ML-r²SCAN predicts that Zn4Ga3B3O13 (10-12) in P-3m1 has an E_vac − E_VBM of 6.63 eV.

ML-r²SCAN+rVV10 predicts that ordered BaSnTeSe0.6S0.4 (111) in P4/nmm has an E_vac − E_VBM of 3.96 eV.

ML-r²SCAN+rVV10 gives the (121) surface of ErAlO3 in Pnma (remark: 4f levels left out) an E_vac − E_VBM of 6.77 eV.

ML-r²SCAN+rVV10 predicts that Na2Li2CaBi2 (130) in Cmcm has an E_vac − E_VBM of 3.32 eV.

ML-r²SCAN+rVV10 gives NaCuSi6As6 (11-3) in P2/m an E_vac − E_VBM of 4.73 eV.

ML-r²SCAN+U+rVV10 predicts that NiFe3O6 (10-2) in P2_1 has an E_vac − E_VBM of 6.24 eV.

ML-r²SCAN+rVV10 gives Li2ZnSnO4 (102) in P2/m an E_vac − E_VBM of 5.75 eV.

ML-r²SCAN gives K2AgAsO4 (100) in P4/mmm an E_vac − E_VBM of 4.34 eV.

ML-r²SCAN gives Cs2Y2Ga2O7 (111) in P-4 an E_vac − E_VBM of 4.23 eV.

ML-r²SCAN gives Gd3Ta12LaO36 (010) in Cm an E_vac − E_VBM of 6.67 eV.

ML-r²SCAN+rVV10 gives CuHg2InTe4 (110) in Pmn2_1 an E_vac − E_VBM of 4.96 eV.

ML-r²SCAN+rVV10 predicts that Ag3GeS3 (001) in P2_1/c has an E_vac − E_VBM of 5.72 eV.